A fitted model's guesses for materials that may not exist (not calculations)

Task: estimate the ML-HSE06 result for amorphous Si60Ta27La13 oxynitride with 19% N (remark: a learned potential made the glass).
Answer: estimated electronic gap counting tail states 3.96 eV

Task: estimate the ML-r2SCAN result for silicon lanthanum tantalum oxynitride glass (La/(Si+La+Ta) = 0.3, Ta/(Si+La+Ta) = 0.1, N/(N+O) = 0.34) (remark: a learned potential made the glass).
Answer: formation energy per atom (ΔE$_f$) -2.49 eV/atom

Task: estimate the ML-HSE06 + SOC result for ZnTe/Al$_{0.25}$In$_{0.75}$As (substrate: GaAs(110)) (remark: this method failed a lab check).
Answer: valence-band offset (first layer minus the second layer) 0.16 eV

Task: estimate the ML-r²SCAN with HSE06 band edges result for vanadium-site Ru in CaV$_2$O$_6$ (calcium metavanadate) in C2/m, no. 12 (remark: further charges may be stable).
Answer: charge-state transition level (0/+) referenced to the VBM 2.19 eV

Task: estimate the ML-r2SCAN result for Ba1 Hf1 La1 O6 Sc1 in Pmc2$_1$, no. 26 (remark: without LO-TO splitting).
Answer: highest-frequency Γ mode without LO–TO splitting 748 cm^-1

Task: estimate the ML-r²SCAN+rVV10 with HSE06 band edges result for Pt(111) on YTaO4(010) (M′-fergusonite structure).
Answer: Φ$_{Bn}$ 1.93 eV

Task: estimate the ML-r²SCAN+U result for a (110)-oriented O8 Ta2 Zn3 surface in Cmc2$_1$, no. 36.
Answer: specific surface energy 0.94 J/m2

Task: estimate the ML-r²SCANh result for As1 Hf1 O5 Tl1 in P4$_1$, no. 76 (remark: without LO-TO splitting).
Answer: highest-frequency Γ mode without LO–TO splitting 946 cm^-1

Task: estimate the ML-r²SCAN+rVV10 result for a film of CaF$_2$ (111) on PtSi (011) (remark: this method failed a lab check).
Answer: work of separation (WoS) 0.66 J/m2

Task: estimate the ML model of the study of adsorption in HSE06+D4 (starting from r²SCAN+rVV10's structures) result for the (11-21) surface of SmGaAu in P-62m.
Answer: O adsorption energy (HSE06+D4) -1.92 eV

Q: What does ML-r2SCAN give for a (111)-oriented Ga2 Gd1 V2 surface in Fddd, no. 70?
A: The electron work function is 3.47 eV.

Task: estimate the ML-r²SCAN+rVV10 result for Ba1 Hf1 O4 Rb2 in P2/c, no. 13.
Answer: electron band mass 0.55 m_0

Q: What does ML-r²SCAN+rVV10 with HSE06 band edges give for a film of Fe (110) on In$_2$O$_3$ (110) (bixbyite type)?
A: The Φ$_{Bn}$ is -0.45 eV.

Task: estimate the ML-r²SCAN with HSE06 band edges result for TaCr$_2$/AlGaN$_2$ (10$\bar{1}$0) (remark: this method failed a lab check).
Answer: Φ$_{Bn}$ 1.57 eV

Task: estimate the ML-r²SCAN+U result for O5 S1 Zn2 in C2/m, no. 12.
Answer: electron band mass 0.45 m_0

Task: estimate the ML-r²SCAN+U result for MnGaAsO6 in C2/c.
Answer: shear elastic modulus 95 GPa